# Surrogate-model predictions for known or invented materials (not simulated directly)

Q: What does ML-r²SCAN+U give for ScNi$_4$O$_8$ (R$\bar{3}$m)?
A: The average linear thermal expansion coefficient at 300 K is 5.9 ppm/K.